Estimates, from a fitted model

Columns: ML-estimated a lattice parameter [Å]; ML-estimated coefficient of thermal conductivity [W/mK]; ML-estimated bulk modulus K [GPa]
Li6BiTe (lithium bismuth telluride) [P6_3/mmc], 5.63 1.9 25.4
CeCoAsO [P4/nmm], 3.97 3.8 98
LuFePt intermetallic [P6_3/mmc], 5.93 9 147
Hf4Ti7Fe intermetallic [Fd-3m], 8.6 9 108
Cs3Ga2H9 [P63cm], 8.9 1.4 10.3
LuRe2H10 (lutetium rhenium hydride) [I4/mmm], 6.20 5.8 70
Zr3Ca3CrF20 [P63/m], 9.8 2.2 48.8
CuGa2NTe2 [I-4m2], 4.57 3.7 71